Estimates from a network trained on simulations for possibly hypothetical materials

Rb2MgHfSe2F4 [P4/mmm] by ML-r2SCAN meta-GGA → bulk modulus 54 GPa
orthorhombic Ni2Si(100)/orthorhombic CaZrO3(100) by ML-r²SCAN+rVV10 with HSE06 band edges (remark: this method failed a lab check) → electron barrier 1.80 eV
InGaAs (43.75% In)/In0.25Al0.5Ga0.25P, (110) orientation, at the in-plane lattice constant of Ge by ML-HSE06 with spin–orbit coupling (remark: this method failed a lab check) → hole barrier from the first layer into the second 0.91 eV
hexagonal GaN(11-20) deposited on rhombohedral IrF3(10-14) by ML-r²SCAN+rVV10 (remark: this method failed a lab check) → work of separation 2.55 J/m²
Rb2LiAt2BrF6 [Pca2_1] by ML-r2SCAN meta-GGA → mean electron mass 1.60 m_e
Sc [Fm-3m], La in dilute solid solution by ML-r2SCAN meta-GGA → heat of solution from its element 0.63 eV
Fm-3m ThN(100) on P6322 SrTa4O11(11-22) by ML-r²SCAN+rVV10 with HSE06 band edges (remark: this method failed a lab check) → electron barrier 0.57 eV
Ag2PTe3 [P2_12_12_1], O-for-Te substitution (OTe), under the most favorable growth conditions for the defect by ML-r²SCAN with HSE06 band edges (remark: further charges may be stable) → formation energy with Fermi level in mid gap 1.41 eV